Surrogate-model predictions

crystal	method	remark	work of separation [J/m²]
cubic Pt(111) grown on orthorhombic Y₄C₅(010)	ML-estimated r2SCAN+rVV10	-	4.09
tetragonal Nb₅Se₄(100) grown on cubic ZnSe(110)	ML-estimated r2SCAN+rVV10	this method failed a lab check: work of separation	0.25
Pt(111) on Mo-ended MoB2(0001) (rhombohedral MoB2 structure)	ML-estimated r2SCAN+rVV10	this method has passed no lab check, and failed one on pairs that react	4.96
tetragonal TiSb₂(101) grown on rhombohedral SrCN₂(011̄2)	ML-estimated r2SCAN+rVV10	this method failed a lab check: work of separation	0.69
trigonal PdTe₂(0001) grown on trigonal CaMg₂N₂(0001)	ML-estimated r2SCAN+rVV10	this method failed a lab check: work of separation	0.78
cubic NdMg₂(111) grown on hexagonal Ta₅N₆(0001)	ML-estimated r2SCAN+rVV10	-	2.81
hexagonal HfB₂(112̄0) grown on orthorhombic MoO₃(100)	ML-estimated r2SCAN+rVV10	this method failed a lab check: work of separation	2.84
P63/mmc K3Bi(10-10) on P63/mmc MoS2(0001)	ML-estimated r2SCAN+rVV10	-	0.35
tetragonal Ti₅Si₄(101) grown on hexagonal YB₂(101̄1)	ML-estimated r2SCAN+rVV10	-	2.88
cubic Co₂FeAl(111) grown on cubic Na₂S(111)	ML-estimated r2SCAN+rVV10	this method failed a lab check: work of separation	0.81
Cu3Au(111) on BN(110) (zinc blende structure)	ML-estimated r2SCAN+rVV10	this method failed its lab check	1.14
tetragonal V₅Si₃(101) grown on cubic YPt₃(111)	ML-estimated r2SCAN+rVV10	-	3.88
hexagonal Ru(101̄0) grown on tetragonal CdGeAs₂(110)	ML-estimated r2SCAN+rVV10	this method failed a lab check: work of separation	3.09
cubic AlSb(100) grown on rhombohedral CuAlO₂(112̄0)	ML-estimated r2SCAN+rVV10	-	1.15
orthorhombic BaPdS₂(010) grown on tetragonal SrMoO₄(101)	ML-estimated r2SCAN+rVV10	-	0.89
tetragonal AgLaOS(001) grown on cubic Ge(110)	ML-estimated r2SCAN+rVV10	-	1.23
orthorhombic NiSi(111) grown on tetragonal HgI₂(001)	ML-estimated r2SCAN+rVV10	this method failed a lab check: work of separation	0.97
W(110)/Li₃PO₄(110) interface	ML-estimated r2SCAN+rVV10	this method failed a lab check: a work of adhesion's change between two substrates	0.6
tetragonal Ba₂Nb₅O₉(001) grown on hexagonal Be(0001)	ML-estimated r2SCAN+rVV10	-	1.55
cubic TbMg(110) grown on cubic MgCu₂(100)	ML-estimated r2SCAN+rVV10	-	2.37
Ce(111)/N-ended Ta₂N(1̄21̄1) interface	ML-estimated r2SCAN+rVV10	this method has passed no lab check, and failed one on pairs that react	3.28
trigonal Ta₂N(0001) grown on hexagonal Mg(101̄0)	ML-estimated r2SCAN+rVV10	-	3.15
tetragonal ZrH₂(101) grown on orthorhombic ThSe₂(101)	ML-estimated r2SCAN+rVV10	this method failed a lab check: work of separation	0.8
Fm-3m ErAs(100) on Pm-3m Ba3SnO(100)	ML-estimated r2SCAN+rVV10	-	1.12
cubic Mo(111) grown on orthorhombic Ni₃B(010)	ML-estimated r2SCAN+rVV10	-	5.26
orthorhombic ZrGe(001) grown on orthorhombic BaZnOS(011)	ML-estimated r2SCAN+rVV10	this method failed a lab check: work of separation	1.4
orthorhombic Cs₂P₃(001) grown on rhombohedral KHoS₂(0001)	ML-estimated r2SCAN+rVV10	-	0.58
rhombohedral Ni₃Se₂(112̄0) grown on SiO₂(100) (P4₁2₁2)	ML-estimated r2SCAN+rVV10	this method failed a lab check: work of separation	2.2
orthorhombic Mo₂C(101) grown on cubic CoGa(111)	ML-estimated r2SCAN+rVV10	-	4.76
tetragonal Nb₃Si₂(111) grown on tetragonal In(101)	ML-estimated r2SCAN+rVV10	-	2.56
R-3m PdCoO2(01-12) on Pm-3m NbIr3(110)	ML-estimated r2SCAN+rVV10	-	3.23
hexagonal TiB₂(0001) grown on hexagonal WB₂(0001)	ML-estimated r2SCAN+rVV10	-	8.44